Compound; Space group; Case; Theory; Energy of formation [eV]
SnCu; P6/mmm; neutral missing Sn atom, under tin-rich conditions; ML-r2SCAN; 0.90
PdCuO₂; Pmna; neutral missing O atom, under oxygen-rich conditions; ML-r2SCAN; 3.01
Rh₁₂Co₃AlO₂₄; Pmmm; neutral missing O atom, under oxygen-rich conditions; ML-r²SCAN+U; 2.89
ZrAsOsAu2; R3m; neutral Zr vacancy, Zr-rich; ML-r2SCAN; 3.24
AlPr₃N; Pm3̄m; neutral missing N atom, under nitrogen-rich conditions; ML-r2SCAN; 3.95
Lu5Pt6Ni5; Imm2; neutral Ni vacancy, Ni-rich; ML-r2SCAN; 0.47
BaGeO₃; Pnma; neutral missing Ba atom, under barium-rich conditions; ML-r2SCAN; 10.81
MnW₂Ti; F4̄3m; neutral missing Mn atom, under manganese-rich conditions; ML-r2SCAN; 2.31
BaAg2P4O12; P4/nbm; neutral O vacancy, O-rich; ML-r2SCAN; 3.79
SnCaS₂; P4/mmm; neutral missing S atom, under sulfur-rich conditions; ML-r²SCAN+rVV10; 3.12
CoZr₂Ge₂; C2/m; neutral missing Co atom, under cobalt-rich conditions; ML-r2SCAN; 0.89
Sn₃Zn₃P₄; R3m; neutral missing Zn atom, under zinc-rich conditions; ML-r²SCAN+rVV10; 0.93
Sr₃P₆O₆N₈; P3̄; neutral missing Sr atom, under strontium-rich conditions; ML-r2SCAN; 9.26
InBeHgAgSe₄; I4̄; neutral missing Ag atom, under silver-rich conditions; ML-r²SCAN+rVV10; 0.80
C₁₂H₈MnN₈; P2₁; neutral missing N atom, under nitrogen-rich conditions; ML-r2SCAN; 1.10
AuTbAs₂; Pnma; neutral missing Tb atom, under terbium-rich conditions; ML-r2SCAN; 5.41